Rough figures, taken from calculations and perturbed at random.

For reference, the approximate r2SCAN (-/3-) thermodynamic transition level above the valence band edge for N on P's site next to a vacancy of P in zinc-blende GaP (F-43m) (remark: N_P–v_P(-3) can rearrange into a lower defect; N_P–v_P can rearrange into a lower defect) is about 1.71 eV.
Next is a zirconium-for-silicon substitution paired with an oxygen self-interstitial (Zr_Si–O_i) in low quartz (SiO2), where approximate HSE06 puts the (-/2-) thermodynamic transition level above the valence band edge at 4.37 eV.
Approximate HSE06 (+/0) thermodynamic transition level above the valence band edge for a nitrogen-for-oxygen substitution paired with a zinc-for-gallium substitution (NO–ZnGa) in monoclinic Ga2O3 (remark: N_O–Zn_Ga(+1) is lower with its parts further apart; N_O–Zn_Ga(+1) has rearranged away from the named sites; the host may rearrange around N_O–Zn_Ga(+1)): 2.05 eV.
The approximate r2SCAN value of the (-/2-) thermodynamic transition level above the valence band edge for a strontium-for-hafnium substitution paired with a strontium-for-hafnium substitution (SrHf–SrHf) in ferroelectric orthorhombic HfO2 is 0.7 eV.
What does approximate HSE06 give for the (4+/3+) thermodynamic transition level above the valence band edge of a fluorine-for-oxygen substitution paired with a nitrogen-for-oxygen substitution (FO–NO) in sapphire (Al2O3) (remark: F_O–N_O(+4) may not be converged; the host may rearrange around F_O–N_O(+4))? about 1.05 eV.
With the approximate PBE0 functional, the (+/0) thermodynamic transition level above the valence band edge for a fluorine-for-oxygen substitution paired with a tin-for-silicon substitution (FO–SnSi) in alpha-quartz SiO2 (P3_221, trigonal) works out to 3.8 eV.
